# Surrogate-model predictions for materials that may not exist

## La2AuZn3 in Pmm2
ML-r2SCAN results
intraband plasma frequency: 3.82 eV

## V6GaSb in Pm-3
ML-r2SCAN results
intraband plasma frequency: 2.57 eV

## orthorhombic Co2C in Cmce
ML-r2SCAN results
intraband plasma frequency: 2.63 eV

## BaGe2InSe4 in I222
ML-r²SCAN+rVV10 results
intraband plasma frequency: 2.03 eV

## orthorhombic BaInVAl2 in Imm2
ML-r2SCAN results
intraband plasma frequency: 1.95 eV

## LaYAu2Si2 in P3m1
ML-r2SCAN results
intraband plasma frequency: 2.09 eV

## trigonal Ag2NiO3 in P-3m1
ML-r²SCAN+U results
intraband plasma frequency: 2.91 eV

## KZr6Te2 in I4/mmm
ML-r²SCAN+rVV10 results
intraband plasma frequency: 2.75 eV

## tetragonal Cr2VCo in P4/mmm
ML-r2SCAN results
intraband plasma frequency: 3.78 eV

## orthorhombic Ni14RhCu in Amm2
ML-r2SCAN results
intraband plasma frequency: 5.14 eV

## tetragonal Hf2TaRh in P4/mmm
ML-r2SCAN results
intraband plasma frequency: 4.81 eV

## CaAu9Al2 in I41/amd
ML-r2SCAN results
intraband plasma frequency: 4.45 eV

## rhombohedral Pd4Mg3 in R-3
ML-r2SCAN results
intraband plasma frequency: 5.19 eV

## PuBi2Si2 in P63/mcm
ML-r2SCAN results
intraband plasma frequency: 2.95 eV

## cubic Mg4Pd12B in Im-3m
ML-r2SCAN results
intraband plasma frequency: 4.26 eV

## YScB2Zn in Imm2
ML-r2SCAN results
intraband plasma frequency: 3.94 eV

## tetragonal Sc6C2PSn3 in P-42m
ML-r2SCAN results
intraband plasma frequency: 3.46 eV

## cubic MgCuGe in F-43m
ML-r2SCAN results
intraband plasma frequency: 7.23 eV

## monoclinic Ga2SnBi in P21/m
ML-r²SCAN+rVV10 results
intraband plasma frequency: 7.59 eV

## orthorhombic Sc2MgIn3 in Cmmm
ML-r2SCAN results
intraband plasma frequency: 4.04 eV

## orthorhombic Ca3Pt2P3 in Cmcm
ML-r2SCAN results
intraband plasma frequency: 2.65 eV

## tetragonal Tc2FeAuGa in P4/mmm
ML-r2SCAN results
intraband plasma frequency: 3.91 eV

## orthorhombic Pt6Mo5Ir in Immm
ML-r2SCAN results
intraband plasma frequency: 4.60 eV

## trigonal SrPtTaO6 in P312
ML-r2SCAN results
intraband plasma frequency: 0.77 eV

## Hf3CPN in P-3m1
ML-r2SCAN results
intraband plasma frequency: 3.25 eV

## tetragonal MgHf4Ir15 in P4/mmm
ML-r2SCAN results
intraband plasma frequency: 5.25 eV

## hexagonal ScRh6Ta4 in P-6m2
ML-r2SCAN results
intraband plasma frequency: 2.91 eV

## orthorhombic LaCo2InN in Cmcm
ML-r2SCAN results
intraband plasma frequency: 2.01 eV

## hexagonal Ta8Ti2Nb4PdW2 in P-62m
ML-r2SCAN results
intraband plasma frequency: 4.16 eV

## hexagonal SrPdIn in P-62m
ML-r2SCAN results
intraband plasma frequency: 3.92 eV

## orthorhombic Y4GeSbTe2 in Fmmm
ML-r²SCAN+rVV10 results
intraband plasma frequency: 3.49 eV

## Pd5SnTe in P4/mmm
ML-r2SCAN results
intraband plasma frequency: 4.40 eV